At the ML-r2SCAN+rVV10 level, a stack of two BaCNTeCl(H2O) monolayers (remark: this method failed a lab check) shows an energy per unit area required to separate the layers of 0.474 J/m².
According to ML-r2SCAN, a (110)-oriented Al6Cr5Cd5Rh4 surface (F-43m, cubic) has a vacuum work function of 4.30 eV.
According to ML-r2SCAN, quasi-harmonic to first order, KPdSn3 (I4mm, tetragonal) has an average linear CTE at 300 K (r2SCAN) of 17.7 ppm/K.
At the ML-r2SCAN with HSE06's shift level, amorphous La37Si32Al18Pb13 oxide (remark: a learned potential made the glass; this method failed a lab check) shows a predicted E_Tauc of 4.60 eV.
According to ML-r2SCAN+U, AlSiP3O11 (R-3c) (at 300 K) has a lattice thermal conductivity without isotope scattering of 6.6 W m-1 K-1.
At the ML-r2SCANh level, K3Bi3NpS8 (R-3m) (remark: without LO-TO splitting) shows a highest optical phonon frequency at Γ of 282 1/cm.
At the ML-r2SCAN+rVV10 level, a (112)-oriented ordered CdS0.5Se0.5 surface (P-4m2, tetragonal) (from the bulk band edges) shows an ionization potential of 6.11 eV.
According to ML-r2SCAN+rVV10 with HSE06 band edges, LuIr2(111)/IrP3(110) (remark: this method failed a lab check) has an n-type Schottky barrier of 1.06 eV.
According to ML-r2SCAN, a neutral Y monovacancy in Y2ZnPtO6 (P21/c, monoclinic) (Y-rich) has a defect formation enthalpy ΔHf of 11.64 eV.
According to ML-r2SCAN, the (100) surface of Cd2GeS4 (I-4) has an ionization potential of 6.42 eV.
According to ML-r2SCAN+rVV10, CaWO4(001) covered by hexagonal Co(0001) (remark: this method failed a lab check) has a work per unit area to separate the interface into two free surfaces of 0.83 J/m².
At the ML-r2SCAN level, LaScMoO6 (P-31c) shows an effective mass of electrons of 2.62 mₑ.
At the ML-r2SCAN level, a (010)-oriented SrCoIn2 surface (Cmcm, orthorhombic) shows a vacuum work function of 2.35 eV.
According to an ML model of a dielectric-dependent hybrid + SOC, La0.5Bi0.5YO3/Ba0.5Sr0.5HfO3 on CaHfO3(001) (remark: this method failed a lab check) has an electron barrier from La0.5Bi0.5YO3 into Ba0.5Sr0.5HfO3 of 0.60 eV.
At the ML-r2SCAN level, the interface between crystalline HfTiN2 and a-HfSiO4, with 4.5 O/nm² at the interface (remark: a learned potential made the glass) shows a W_sep (unrelaxed) of 3.51 J/m².
At the ML-r2SCAN+rVV10 level, non-crystalline B-Ge-O-N (cation ratio B:Ge = 59:41, N/(N+O) = 0.23) (remark: a learned potential made the glass) shows a formation energy of -1.76 eV per atom.